Calculated results with some random noise added

approximate HSE06 hybrid DFT gives zirconium interstitial migration in Y₃Al₅O₁₂ (Ia3̄d, cubic) (garnet, 2+ charge state) (remark: At the highest saddle the closed shell isn't the lowest electronic state; If the spin changes on the way, to 2 unpaired electrons, the barrier in r2SCAN could be as low as 1.94 eV; If the spin changes on the way, to 2 unpaired electrons, the barrier in HSE06 could be as low as 2.12 eV) an energy barrier for three-dimensional migration of 2.15 eV. approximate HSE06 hybrid DFT gives a complex of nitrogen on the oxygen site and aluminum on the gallium site in monoclinic Ga₂O₃ an ε(+/0) − E_v of 1.62 eV. approximate HSE06 hybrid DFT predicts that a complex of a vacant silicon site and phosphorus on the silicon site in zinc-blende Si₀.₅Ge₀.₅ (long-range-ordered alloy) (remark: P_Si–v_Si(-2) can rearrange into a lower defect; P_Si–v_Si(-3) can rearrange into a lower defect; P_Si–v_Si can rearrange into a lower defect) has an ε(2-/3-) − E_v of 1.07 eV. approximate HSE06 hybrid DFT gives a complex of interstitial lithium and zirconium on the hafnium site in monoclinic HfO₂ (P2₁/c, monoclinic) a pair binding energy (Fermi level at the host's own trapped hole's level, isolated defects minus complex) of 0.14 eV. approximate HSE06 hybrid DFT predicts that a complex of a vacant zinc site and aluminum on the gallium site in InGaZnO₄ (P2/m, monoclinic) (long-range-ordered alloy) (remark: the host may rearrange around Al_Ga–v_Zn(+1); a lower state of Al_Ga–v_Zn(+1) may be missing; Al_Ga–v_Zn can rearrange into a lower defect) has an ε(+/2-) − E_v of 1.36 eV. approximate HSE06 hybrid DFT gives a complex of yttrium on the aluminum site and lanthanum on the aluminum site in sapphire (Al₂O₃) an ε(+/0) − E_v of 0.48 eV. approximate HSE06 hybrid DFT predicts that a complex of silicon on the germanium site and aluminum on the germanium site in argutite (GeO₂) has a pair binding energy (neutral pair from neutral constituents, isolated defects minus complex) of 0.49 eV. approximate HSE06 hybrid DFT predicts that boron on the silicon site in quartz (SiO₂) (P3₂21, trigonal) has an ε(+/0) − E_v of 0.37 eV. approximate HSE06 hybrid DFT gives N on S's site next to a vacancy of S in 2H-WS2 (P63/mmc) a pair binding energy (E_F at midgap, isolated defects minus complex) of 0.55 eV. approximate HSE06 hybrid DFT predicts that a complex of a carbon self-interstitial and gallium on the silicon site in 4H-SiC (P6₃mc, hexagonal) has a pair binding energy (Ga_Si⁻ + Cᵢ⁺ ⇌ (Ga_Si–Cᵢ)⁰, isolated defects minus complex) of 1.18 eV. approximate r2SCAN meta-GGA gives ruthenium interstitial migration in ZrSiO₄ (I4₁/amd, tetragonal) (zircon-type, 2+ charge state) (remark: At the highest saddle the closed shell isn't the lowest electronic state; If the spin changes on the way, to 2 unpaired electrons, the barrier in r2SCAN could be as low as 1.82 eV; If the spin changes on the way, to 2 unpaired electrons, the barrier in HSE06 could be as low as 1.93 eV) a barrier to migration in the [0 0 1] direction of 1.92 eV. approximate HSE06 hybrid DFT predicts that a complex of magnesium on the zirconium site and magnesium on the zirconium site in baddeleyite (ZrO₂) has an ε(2-/4-) − E_v of 2.4 eV. approximate HSE06 hybrid DFT gives a complex of an oxygen self-interstitial and interstitial hydrogen in ordered Hf₀.₅Zr₀.₅O₂ (Pc, monoclinic) (long-range-ordered alloy) a pair binding energy (Hᵢ⁺ + Oᵢ⁺ ⇌ (Hᵢ–Oᵢ)²⁺, isolated defects minus complex) of 0.07 eV. approximate HSE06 hybrid DFT predicts that a complex of yttrium on the aluminum site and calcium on the aluminum site in AlN has an ε(0/-) − E_v of 1.32 eV. approximate HSE06 hybrid DFT gives a complex of sodium on the zinc site and nitrogen on the oxygen site in ZnO (remark: a level of Na_Zn may be missing) a pair binding energy (E_F at the CBM, isolated defects minus complex) of -0.53 eV. approximate HSE06 hybrid DFT gives a complex of aluminum on the silicon site and aluminum on the silicon site in β-Si₃N₄ a pair binding energy (neutral pair from neutral constituents, isolated defects minus complex) of -0.06 eV. approximate HSE06 hybrid DFT gives migration of the Se_As–Va_As pair in AlAs (2+ charge state) (remark: The guest and the vacancy have formal charges of one sign, so they may repel, and be kept together only by the definition) an energy barrier for three-dimensional migration of 2.72 eV. approximate HSE06 hybrid DFT gives a complex of phosphorus on the tellurium site and aluminum on the zinc site in ZnTe a pair binding energy (E_F at midgap, isolated defects minus complex) of 0.58 eV. approximate HSE06 hybrid DFT gives a complex of a substitutional carbon impurity and a substitutional boron impurity in Ge a pair binding energy (B_Ge⁻ + C_Ge⁰ ⇌ (B_Ge–C_Ge)⁻, isolated defects minus complex) of -0.8 eV. approximate HSE06 hybrid DFT predicts that arsenic interstitial migration in MgO (1- charge state) has an energy barrier for three-dimensional migration of 0.71 eV. approximate HSE06 hybrid DFT predicts that a vacancy of Hf next to interstitial H in HfSiO4 (I41/amd) has a pair binding energy (Va_Hf²⁻ + Hᵢ⁺ ⇌ (Va_Hf–Hᵢ)⁻, isolated defects minus complex) of 2.66 eV. approximate HSE06 hybrid DFT predicts that a complex of interstitial hydrogen and zirconium on the indium site in bixbyite In₂O₃ has a pair binding energy (Zr_In⁺ + Hᵢ⁺ ⇌ (Zr_In–Hᵢ)²⁺, isolated defects minus complex) of 0 eV. approximate HSE06 hybrid DFT predicts that a vacant beryllium site in wurtzite BeO (P6₃mc, hexagonal) has an ε(-/2-) − E_v of 2.5 eV. approximate HSE06 hybrid DFT predicts that a complex of interstitial fluorine and a substitutional boron impurity in Si has a pair binding energy (B_Si⁻ + Fᵢ⁺ ⇌ (B_Si–Fᵢ)⁰, isolated defects minus complex) of 0.91 eV. approximate HSE06 hybrid DFT predicts that a complex of interstitial lithium and aluminum on the gallium site in GaN has a pair binding energy (E_F at midgap, isolated defects minus complex) of 0.08 eV. approximate HSE06 hybrid DFT gives a complex of interstitial hydrogen and a vacant molybdenum site in 2H-MoS₂ (P6₃/mmc, hexagonal) a pair binding energy (Va_Mo²⁻ + Hᵢ⁺ ⇌ (Va_Mo–Hᵢ)⁻, isolated defects minus complex) of 1.82 eV. approximate HSE06 hybrid DFT gives a complex of zinc on the gallium site and carbon on the arsenic site in CuAu-type In₀.₅Ga₀.₅As (long-range-ordered alloy) (remark: at or just beyond a band edge in HSE06) an E_c − ε(-/2-) of 1.07 eV. approximate HSE06 hybrid DFT predicts that a complex of a vacant sulfur site and aluminum on the zinc site in zinc-blende ZnS (F4̄3m, cubic) has an ε(+/-) − E_v of 2.58 eV. approximate HSE06 hybrid DFT gives O on P's site next to Zn on In's site in zinc-blende InP (F-43m) a pair binding energy (neutral pair from neutral constituents, isolated defects minus complex) of 2.14 eV. approximate HSE06 hybrid DFT predicts that Nb on Ti's site next to a vacancy of O in tetragonal SrTiO3 (I4/mcm) (remark: sensitive to the host's soft mode; the perfect host can distort, which the reference lacks) has a pair binding energy (Fermi level at the host's own trapped hole's level, isolated defects minus complex) of -0.81 eV.